* manganese osmium oxide (MnOsO3) in R-3, #148, (11-20) surface plane, from the bulk band edges: ML-HSE06 valence band maximum below the vacuum level 5.62 eV
* scandium tin telluride (Sc2SnTe) in I-42d, #122, (101) surface plane, from the bulk band edges: ML-HSE06 valence band maximum below the vacuum level 4.21 eV